The following values are all machine-learning estimates of the named functional's results, rather than calculations or measurements. Some random noise has been added.

According to ML-hybrid DFT (HSE06), the E$_b$ (positive = bound) for neutral pair from neutral constituents for a C–Zn defect pair (C$_{i}$–Zn$_{i}$) in cubic CaF$_2$ equals about 4.02 eV.
Next is an interface between hafnium carbide and SiGe(100) containing the Cu_i defect (remark: an idealized interface), where ML-DFT (r2SCAN) puts the solute segregation energy (energy with the dopant at its preferred interface site less that with it in the semiconductor) at -1.9 eV.
Question: For the complex formed when the Cl_i defect joins the vacancy-centred Al4V cluster in diamond cubic Si (Fd-3m), what is the capture energy (drop in energy on adding one neutral interstitial to the neutral cluster) in ML-hybrid DFT (HSE06)? Answer: 5.07 eV.
For a system consisting of the vacancy-centred BPV cluster in diamond cubic Si (Fd-3m), the ML-hybrid DFT (HSE06) full dissociation energy (cost of separating the cluster into a vacancy and individual dopants, all neutral) is 2.66 eV.
Turning to In on Si's site next to S on Si's site in diamond cubic Si (Fd-3m), the ML-hybrid DFT (HSE06) pair binding energy (neutral defects, positive means attraction) amounts to 2.42 eV.
ML-hybrid DFT (HSE06) pair binding energy (neutral pair from neutral constituents, energy cost of separating the pair) for a substitutional Se impurity at the Si site paired with a substitutional Hf impurity at the Si site in zinc-blende SiGe (alloy with ordered site occupancy): about 0.3 eV.
Here the complex binding energy (neutral pair from neutral constituents, energy released on pairing) for a Li_Ga-S_As pair in cubic gallium arsenide is given by ML-hybrid DFT (HSE06) as 2.28 eV.
The ML-hybrid DFT (HSE06) data give the pair stabilization energy (energy saved by combining two neutral defects into a neutral complex) for Ga occupying one W site directly beside an added H atom on top of the layer in 1L tungsten diselenide as about 1.8 eV.
Going by ML-hybrid DFT (HSE06), the binding energy (positive if they attract) (between neutral defects) for an Y substitutional paired with Hf in an interstitial position in silicon-I should be about 2.5 eV.
For Al on Si's site next to interstitial vanadium in zinc-blende SiGe (F-43m, an ordered alloy), the E_b (neutral defects, > 0 is attractive) expected from ML-hybrid DFT (HSE06) is 1.59 eV.
The segregation energy (negative when the best interface site is more stable than a site inside the semiconductor) that ML-DFT (r2SCAN) assigns to Pd at an interstitial site at the junction of lanthanum disilicide and SiGe(110) (remark: an idealized interface) is -2.64 eV.
For the Eb for neutral defects (positive = bound) of the nitrogen-tantalum pair (N(Ge)–Ta(Ge)) in Ge, ML-hybrid DFT (HSE06) yields 2.7 eV.
Estimated binding energy (positive if they attract) (between neutral defects) for the vanadium interstitial complexed with sodium incorporated on the zinc sublattice in zinc telluride (ML-hybrid DFT (HSE06)): about 2.44 eV.
This section concerns magnesium(0001) in contact with CrB-structured yttrium monosilicide (010) across an interface containing S impurities at 8.1e14 cm⁻² (remark: this method has passed no lab check, and failed one on pairs that react), whose work of separation (relaxed, with the impurity staying on whichever surface gives the lower energy) in ML-r2SCAN+rVV10 is about 1.3 J/m^2.
